Surrogate-model predictions

{"formula": "zinc-blende SiGe", "sg": "F-43m", "case": "P on Ge's site next to S on Ge's site, an ordered alloy", "xc": "ML-estimated hybrid DFT (HSE06)", "binding energy Eb (isolated defects minus complex) for EF = Ev + Eg/2 [eV]": 0.07}
{"formula": "β-Si3N4", "case": "Na interstitial paired with Ga incorporated on the Si sublattice", "xc": "ML-predicted hybrid DFT (HSE06)", "binding energy Eb (isolated defects minus complex) for n-type limit, EF = Ec [eV]": -0.01}